Within ML-r²SCAN, amorphous Fe81Si19 oxide (remark: a learned potential made the glass) is found to have a low-frequency dielectric constant of 11.8.
Within ML-r²SCAN, melt-quenched amorphous Ta17.9Ti9Pb5.1O67.9 (remark: a learned potential made the glass) is found to have a low-frequency dielectric constant of 22.5.
melt-quenched amorphous Si21.7Hf9.1Al3O66.2 was studied in ML-r²SCAN (remark: a learned potential made the glass), where its low-frequency dielectric constant equals 6.48.
Within ML-r²SCAN, melt-quenched amorphous SiC:H (53 at.% Si, 9 at.% C and 38 at.% H, 2.213 g/cm3) (remark: a learned potential made the glass) is found to have a low-frequency dielectric constant of 13.4.
Within ML-r²SCAN, melt-quenched amorphous Ti19.8Bi8Zr5.2Si1.7O65.3 (remark: a learned potential made the glass) is found to have a low-frequency dielectric constant of 27.6.
melt-quenched amorphous GeSbSe (atomic ratio Ge:Sb:Se = 14:32:54) was studied in ML-r²SCAN (remark: a learned potential made the glass), where its low-frequency dielectric constant equals 22.0.
melt-quenched amorphous Zr23.6Ta8.3O68.1 was studied in ML-r²SCAN (remark: a learned potential made the glass), where its low-frequency dielectric constant equals 22.9.
Within ML-r²SCAN, melt-quenched amorphous Zr27.8Al5.6Mg1.4O65.3 (remark: a learned potential made the glass) is found to have a low-frequency dielectric constant of 21.3.
Within ML-r²SCAN, amorphous Ga24As35Sb3Se38 (remark: a learned potential made the glass) is found to have a low-frequency dielectric constant of 14.7.
Within ML-r²SCAN, amorphous P72Pb18Ge7Ti3 oxide (remark: a learned potential made the glass) is found to have a low-frequency dielectric constant of 8.5.
a-GaSnAs (atomic ratio Ga:Sn:As = 52:19:29) was studied in ML-r²SCAN (remark: a learned potential made the glass), where its low-frequency dielectric constant equals 23.7.
Within ML-r²SCAN, melt-quenched amorphous La28.7Si7.1Sr3.5O60.7 (remark: a learned potential made the glass) is found to have a low-frequency dielectric constant of 21.3.
Within ML-r²SCAN, melt-quenched amorphous GeSbSe (atomic ratio Ge:Sb:Se = 11:11:78) (remark: a learned potential made the glass) is found to have a low-frequency dielectric constant of 11.5.
Within ML-r²SCAN, amorphous C45B55 at 2.539 g/cm³ (remark: a learned potential made the glass) is found to have a low-frequency dielectric constant of 14.8.
Within ML-r²SCAN, melt-quenched amorphous CaSbSe (atomic ratio Ca:Sb:Se = 16:2:82) (remark: a learned potential made the glass) is found to have a low-frequency dielectric constant of 11.5.
melt-quenched amorphous Hf17.6Nb9Zn7.9O65.5 was studied in ML-r²SCAN (remark: a learned potential made the glass), where its low-frequency dielectric constant equals 19.9.
melt-quenched amorphous GeAsTeS (atomic ratio Ge:As:Te:S = 43:5:18:34) was studied in ML-r²SCAN (remark: a learned potential made the glass), where its low-frequency dielectric constant equals 17.8.
Within ML-r²SCAN, melt-quenched amorphous Si17Ba14.6La5.9B2O60.5 (remark: a learned potential made the glass) is found to have a low-frequency dielectric constant of 11.7.
amorphous Ti53Y29Ga18 oxide was studied in ML-r²SCAN (remark: a learned potential made the glass), where its low-frequency dielectric constant equals 22.2.
melt-quenched amorphous SnSeS (atomic ratio Sn:Se:S = 6:80:14) was studied in ML-r²SCAN (remark: a learned potential made the glass), where its low-frequency dielectric constant equals 8.2.
Within ML-r²SCAN, amorphous Si66Ca28As6 oxide (remark: a learned potential made the glass) is found to have a low-frequency dielectric constant of 6.55.
Within ML-r²SCAN, melt-quenched amorphous Bi27.6B12.4O60 (remark: a learned potential made the glass) is found to have a low-frequency dielectric constant of 21.5.
melt-quenched amorphous GeSiS (atomic ratio Ge:Si:S = 26:6:68) was studied in ML-r²SCAN (remark: a learned potential made the glass), where its low-frequency dielectric constant equals 5.64.
Within ML-r²SCAN, amorphous Si73Ta27 oxide (remark: a learned potential made the glass) is found to have a low-frequency dielectric constant of 6.11.